Estimates for ideal, clean interfaces

ML-predicted r2SCAN+rVV10 run on ZrSiSe(001) (P4/nmm)/Al₂O₃(11-23) (R-3c) (remark: this method failed a lab check: work of separation) finished: separation work = 0.59 J/m^2
ML-predicted r2SCAN+rVV10 run on P-6m2 WC(10-10) on Pnma ThS2(100) (remark: this method failed a lab check: work of separation) finished: separation work = 0.95 J/m^2
ML-predicted r2SCAN+rVV10 run on P4/mmm NbRu(111) on I4/mmm Y2BiO2(103) finished: separation work = 2.43 J/m^2
ML-predicted r2SCAN+rVV10 run on Ba₂Nb₅O₉(001) (P4/mmm)/RbHoS₂(0001) (R-3m) (remark: this method failed a lab check: work of separation) finished: separation work = 0.43 J/m^2
ML-predicted r2SCAN+rVV10 run on CuGaSe₂(103) (I-42d)/MgMoN₂(0001) (P6₃/mmc) finished: separation work = 1.73 J/m^2
ML-predicted r2SCAN+rVV10 run on CaWO₄(112)–Ir(001) interface (remark: this method failed a lab check: a work of adhesion's change between two substrates) finished: ideal work of separation (W_sep) = 0.99 J/m^2
ML-predicted r2SCAN+rVV10 run on WP₂(021) (Cmc2₁)/CoB(001) (Pnma) finished: separation work = 3.21 J/m^2
ML-predicted r2SCAN+rVV10 run on Mo₂GaC(0001) (P6₃/mmc)/K₂Pt(111) (Fm-3m) (remark: this method failed a lab check: work of separation) finished: separation work = 1.87 J/m^2
ML-predicted r2SCAN+rVV10 run on Nb₃B₂(100) (P4/mbm)/ZnS(110) (F-43m) (remark: this method failed a lab check: work of separation) finished: separation work = 2.06 J/m^2
ML-predicted r2SCAN+rVV10 run on Gd₃BiO₃(100) (C2/m)/GaAs(100) (F-43m) finished: separation work = 1.08 J/m^2
ML-predicted r2SCAN+rVV10 run on Ni₂Si(001) (Pnma)/FeAl₃Si₂(001) (Pbcn) finished: separation work = 3.75 J/m^2
ML-predicted r2SCAN+rVV10 run on I4/mcm Pt3Ge(211) on Fm-3m Ir(111) finished: separation work = 3.86 J/m^2
ML-predicted r2SCAN+rVV10 run on P63/mmc Zr2InN(0001) on P63mc MoN(11-20) finished: separation work = 4.51 J/m^2
ML-predicted r2SCAN+rVV10 run on PtGe₂(010) (Pnnm)/BiNbO₄(010) (Pnna) (remark: this method failed a lab check: work of separation) finished: separation work = 0.83 J/m^2
ML-predicted r2SCAN+rVV10 run on Cr(100) (Im-3m)/InP(100) (F-43m) (remark: this method failed a lab check: work of separation) finished: separation work = 2.59 J/m^2
ML-predicted r2SCAN+rVV10 run on Ir₃Ge₇(100) (Im-3m)/TiB(210) (Pnma) finished: separation work = 3.16 J/m^2